A fitted model's guesses for real and hypothetical materials (not first-principles results).

germanium(111)–chromium diboride interface
functional: ML-r2SCAN
interface energy: 1.6 J/m²

Gd2MgO4 (I4/mmm)
functional: ML-r2SCAN+U
electron effective mass: 0.6 electron masses